Surrogate-model predictions for materials that may not exist (not first-principles results)

ML-r2SCAN+U run on triclinic NiCa2(PO4)2 [P-1, No. 2], (112) slab finished: ionization potential = 6.90 eV
ML-r2SCAN run on orthorhombic Sr3AlSb3 [Cmce, No. 64], (001) slab finished: ionization potential = 3.74 eV
ML-r2SCAN run on PbHfS3 [Pnma], (001) surface finished: ionization potential = 5.85 eV
ML-r2SCAN run on monoclinic Y2CoFeO6 [Cm, No. 8], (001) slab finished: ionization potential = 4.84 eV
ML-r2SCAN run on monoclinic YBi3Ti3O12 [Pc, No. 7], (010) slab finished: ionization potential = 6.47 eV
ML-r2SCAN run on orthorhombic Mg3ZrF10 [Cmcm, No. 63], (010) slab finished: ionization potential = 9.49 eV
ML-r2SCAN run on trigonal As5Nb3O12 [P321, No. 150], (10-11) slab finished: ionization potential = 5.11 eV
ML-r2SCAN run on orthorhombic HgSnO2F2 [Cmcm, No. 63], (010) slab finished: ionization potential = 7.93 eV
ML-r2SCAN run on monoclinic Li4BaMg2Si2N6 [C2/m, No. 12], (100) slab finished: ionization potential = 2.22 eV
ML-r2SCAN+rVV10 run on K5La3Sc2Te5Se3S2 [P1], (001) surface finished: ionization potential = 2.66 eV
ML-r2SCAN+rVV10 run on tetragonal LiCuS [P4/nmm, No. 129], (001) slab finished: ionization potential = 3.66 eV
ML-PBEsol run on Ca10Y5Ta3As2O30 [P21/c], (10-1) surface finished: ionization potential = 5.13 eV